Bi$_{0.94}$Ce$_{0.06}$Br$_{3}$ / ML-estimated bandgap / 2.17 eV